Output of a DFT surrogate for materials that may not exist

ML-r²SCAN+D4 run on HoBiTe₃ (space group No. 11) finished: volume per atom = 36.0 Å³/atom
ML-r²SCAN run on SrMg₃Rh₂ (space group No. 191) finished: mean imaginary dielectric constant ε₂ due to interband transitions at wavelengths of 800 to 2500 nm = 29.0